Estimates, from a fitted model

Columns: ML-estimated static permittivity; ML-estimated bulk modulus [GPa]; ML-estimated heat of formation [eV/atom]
C2/m Y₃Ge₂Cl₅O₆: 8.4, 49.3, -2.8
Ba₂Sr₇Nb₄As₂O₁₆: 23.1, 90, -3.0
Co5Nb2Ta2O15: 20.2, 163, -2.3
PbZr₀.₅₁Ti₀.₄₉O₃: 311, 95, -2.6
Pnnm Li₃Lu(AlS₃)₂: 10.4, 46.5, -1.7
Fm3̄m Ba₁.₈₅Mn₀.₁₅YbNbCe₀.₀₁₈O₆.₀₃₆: 37.1, 141, -3.4
InSb₀.₉₅As₀.₀₅: 16.9, 47.3, -0.16
Ag₃Fe₄PMo₆O₂₂: 13.0, 110, -1.8
CaAl2Si3O10: 6.8, 132, -3.3
EuMn₂I₂Br₄: 6.9, 18.1, -1.4
ScTaCo₂O₆: 19.2, 182, -2.6
Sr₂NdNbO₆: 30.7, 131, -3.3
Ca₁₀Ge₁₆(P₂O₁₇)₃: 10.5, 96, -2.5
AuCl₅O₁₄: 4.70, 13.5, -0.07
P6̄c2 SrTi(SiO₃)₃: 9.3, 118, -3.2
Mg0.06Co0.04Cu0.4Zn0.5Fe2O4: 15.4, 169, -1.7
ErZnGaO4: 11.2, 158, -2.8
Mn₀.₉₂Ir₀.₀₈O₂: 23.3, 199, -1.8
GdTiNbO₆: 31.4, 152, -3.3
Ba₉In₂Si₃O₁₈: 15.7, 88, -3.0
SrSiTeO6: 8.7, 110, -2.4
Mg₂SrP₂: 12.5, 55, -1.1
Na₂LiYGe₆O₁₅: 10.0, 85, -2.3
SmHoO₃: 21.6, 153, -3.9